Machine-learning estimates for materials that may not exist (not calculations):

amorphous Si41Pd23B21Ca15 oxynitride with 28% N by ML-r2SCAN+rVV10 (remark: a learned potential made the glass) => E-modulus 80 GPa
Hf₄CuSi₄/3C-SiC(100) by ML-r2SCAN with HSE06 band edges (remark: this method failed a lab check) => n-type barrier height 0.35 eV
trigermanium tetranitride (Ge₃N₄) (space group P31c, no. 159), Ge_N, optimal growth conditions for forming the defect by ML-r2SCAN with HSE06 band edges (remark: further charges may be stable) => E_form (EF at midgap) 3.82 eV
CsCl-type AlOs (211) surface by ML-r²SCAN => vacuum work function 4.67 eV
amorphous Y41Al31Si28 oxynitride with 50% N by ML-r2SCAN with HSE06's shift (remark: a learned potential made the glass; this method failed a lab check) => predicted optical band gap Eg from the Tauc plot 4.11 eV
InGaAs (93.75% In)/AlSb heterostructure (substrate: InP(110)) by ML-HSE06 + SOC (remark: this method failed a lab check) => VBM of In₀.₉₃₇₅Ga₀.₀₆₂₅As relative to AlSb -0.33 eV
Sr₂PdO₃ (210) surface (space group P4₃32, no. 212), from the bulk band edges by ML-r²SCAN => ionization potential 3.56 eV
Mg3PbS4 (space group P-43m) by ML-HSE => electronic contribution to the dielectric constant 4.76
Y₃PN₂ (space group P6₃/mmc, no. 194) by ML-r²SCAN => free-carrier plasma frequency 1.83 eV
Sr2V2Cr3O11 (space group Ima2), at 300 K by ML-r2SCAN+U => isotopically pure κph 3.00 W/m·K
AuIn₂(111)/ML MoS₂ by ML-r2SCAN+rVV10 with HSE06 band edges (remark: this method failed a lab check) => n-type barrier height 0.42 eV
amorphous B30N64C6 at 1.925 g/cm³ by ML-r2SCAN+rVV10 (remark: a learned potential made the glass) => energy of formation -0.69 eV per atom
Ru(0001)/ML Bi₂Te₃ by ML-r2SCAN+rVV10 => rigid work of separation 1.90 J/m²
TiNi on Ga2AsSb(001) by ML-r²SCAN => interface energy 0.29 J/m²
bcc columbium, dilute Al dopant by ML-r²SCAN => solution energy relative to the elemental solute -0.75 eV
Cu₂FeGeSe₄ (space group Pmn2₁, no. 31), evaluated at temperature T = 300 K by ML-r²SCAN => isotopically pure κph 5.2 W/m·K
Re(101̄0)/ML PtS₂ by ML-r2SCAN+rVV10 with HSE06 band edges (remark: this method failed a lab check) => n-type barrier height 1.82 eV
NaLiReBr₆ (space group P3̄1c, no. 163) by ML-r2SCAN+rVV10 => effective mass of holes 4.2 m₀
silicon(IV) sulfide (SiS₂) (space group P2₁/c, no. 14), B_Si by ML-DD-RSH-CAM (remark: further charges may be stable) => transition level ε(+1/0) measured from the VBM 1.11 eV
Mg₂La/Ge(111) by ML-r2SCAN with HSE06 band edges (remark: this method failed a lab check) => n-type barrier height 0.45 eV
Pnma ZrPtGe(001) on I-42m Cu2HgSiTe4(001) by ML-r2SCAN+rVV10 (remark: this method failed a lab check) => interfacial work of separation 1.57 J/m²
V(110)/ML MoSi₂N₄ by ML-r2SCAN+rVV10 with HSE06 band edges (remark: this method failed a lab check) => n-type barrier height 0.06 eV
CuSe (space group P3m1), (0001) surface by ML-RPBE => energy of adsorption of COOH (GGA-RPBE) 0.01 eV
amorphous (CaO)₀.₇₅(In₂O₃)₀.₂₅ by ML-r²SCAN (remark: a learned potential made the glass) => DC dielectric constant 14.2
SrIrAs (space group I4₁md, no. 109) by ML-r²SCAN => free-carrier plasma frequency 2.78 eV
amorphous Si₆Sb₅₁Te₁₈S₂₅ by ML-r2SCAN+rVV10 (remark: a learned potential made the glass) => E-modulus 22.9 GPa
Ta3Au on GaN(000-1) by ML-r2SCAN with HSE06 band edges (remark: this method failed a lab check) => n-type barrier height 0.97 eV
Li₂CdTiTe₄ (space group I4̄2m, no. 121), evaluated at temperature T = 300 K by ML-r2SCAN+rVV10 => isotopically pure κph 2.19 W/m·K
Cu(001)/Ti-terminated Ti₂AlC(0001) interface by ML-r2SCAN+rVV10 (remark: this method failed a lab check) => interfacial work of separation 4.32 J/m²
ordered LaSb₀.₅P₀.₅ (space group R3̄m, no. 166) by ML-r2SCAN+rVV10 => shear modulus of elasticity 38.9 GPa
TmVFe8Si4Pd2 (space group R-3m), (0001) surface by ML-r²SCAN => surface energy per unit area 1.81 J/m²
HfSiS/ML ZrSe₃ by ML-r2SCAN+rVV10 with HSE06 band edges (remark: this method failed a lab check) => n-type barrier height 0.37 eV